BaSn4(PO4)6 (space group #148), at 300 K / ML-r2SCAN / lattice contribution to thermal conductivity in the isotopically pure limit 1.8 W/m·K
Y6SiTe5(010) (space group #12) / ML-r2SCAN / surface energy σ 0.7 J m⁻²